Surrogate-model predictions

Crystal, Method, Remark, Work of separation [J/m²]
P63/mmc MoSe2(0001) on P63/mmc Li3As(10-10), ML-predicted r²SCAN+rVV10, -, 0.36
cubic Nb₃Pt(110)/cubic ThGe(100), ML-predicted r²SCAN+rVV10, -, 3.11
hexagonal La(0001)/cubic K(110), ML-predicted r²SCAN+rVV10, -, 0.62
orthorhombic GdAlO₃(001)/hexagonal CdSe(112̄0), ML-predicted r²SCAN+rVV10, -, 0.47
hexagonal Ta₂AlC(0001)/orthorhombic WTe₂(001), ML-predicted r²SCAN+rVV10, -, 1.7
SrSnO₃(001) with a Pt₃Sn(111) overlayer, ML-predicted r²SCAN+rVV10, this method failed a lab check: a work of adhesion's change between two substrates, 1.43
Pnma SrRuO3(100) on Ia-3 La2O3(110), ML-predicted r²SCAN+rVV10, this method failed a lab check: work of separation, 1.83
P42/mnm MgH2(110) on P-31m BaSb2O6(11-20), ML-predicted r²SCAN+rVV10, -, 1.16